We used a machine-learned model to estimate what the named method would give for every value below; these are not calculations or measurements. Some random noise has been added.

Property: segregation energy (minimum dopant energy over interface sites minus its energy within the semiconductor); system: the As-on-Si substitution at the junction of Ti2Pd3 and SiGe(001) (remark: an idealized interface); ML-r2SCAN value: about -1.09 eV.
Note that the ML-r2SCAN segregation energy (dopant energy at the best interface site minus that inside the semiconductor) for an extra N atom between lattice sites located at the Ge(111)/Nb3Au2 boundary (remark: an idealized interface) is -4.53 eV.
The entry for the amorphous CaO/Si(001) heterointerface hosting the B interstitial (remark: an idealized interface; a learned potential made the glass) records the ML-r2SCAN best-site segregation energy as -2.28 eV.
ML-r2SCAN segregation energy per dopant atom for Se at a site normally held by Si at the interface of LaTe on SiGe(001) (remark: an idealized interface): -1.7 eV.
ML-r2SCAN puts the segregation energy (energy change on moving the dopant from inside the semiconductor to its most stable interface site) for the C49-TiSi2 (C49)/SiGe(001) interface with the N_Si substitutional defect (remark: an idealized interface) at -3.5 eV.
Question: For the VRh3/SiGe(001) interface with a single B interstitial (remark: an idealized interface), what is the segregation energy per dopant atom in ML-r2SCAN? Answer: -3.21 eV.
In this work, the interface segregation energy (lowest-energy interface site minus semiconductor bulk site) for substitutional B at the interface between Pb and Si(111) (remark: an idealized interface) at the ML-r2SCAN level is 0.0 eV.
Question: For the Zr2Cu/Si(001) interface with interstitial B (remark: an idealized interface), what is the best-site segregation energy in ML-r2SCAN? Answer: -4.6 eV.
In ML-r2SCAN, the bulk-to-interface transfer energy (dopant energy at the best interface site minus that in the semiconductor) associated with Zn at an interstitial site sitting between the Ru2Si (Co2Si type) film and the SiGe(110) surface (remark: an idealized interface) is -1.9 eV.
The ML-r2SCAN result for the segregation energy (best interface site versus semiconductor bulk, negative values favour pile-up) of the Y3Si5/Ge(110) heterointerface hosting an interstitial Li atom (remark: an idealized interface) is about -0.83 eV.
Estimated interface segregation energy (lowest-energy interface site minus semiconductor bulk site) for the Ta5Si3/SiGe(001) heterointerface hosting interstitial S (remark: an idealized interface) (ML-r2SCAN): -3.7 eV.
We consider Os on Si(001) with S occupying one Si site at the interface (remark: an idealized interface), for which the ML-r2SCAN segregation energy per atom (most stable interface position minus a position inside the semiconductor) is -2.55 eV.
Checked the ML-r2SCAN segregation energy (best interface site versus semiconductor bulk, negative values favour pile-up) for interstitial Zn at the boundary between SiGe(001) and a film of C49-TiSi2 (C49) (remark: an idealized interface) and got -2.56 eV.
[ML-r2SCAN] The segregation energy for an interstitial Ta atom located at the SiGe(001)/V3Ge (relaxed from COD 1538974) boundary (remark: an idealized interface) is -2.89 eV.
Within the ML-r2SCAN approximation, the interface segregation energy (referenced to the dopant inside the semiconductor, negative if the best interface site attracts it) for an interstitial Na atom where ScNi2Ga (relaxed from COD 1523490) meets Si(111) (remark: an idealized interface) takes the value -1.2 eV.
Turning to substitutional In on the Si site at the interface between Ti2In5 and SiGe(001) (remark: an idealized interface), the ML-r2SCAN dopant segregation energy (positive if the dopant prefers the semiconductor interior to every interface site) amounts to about -1.0 eV.
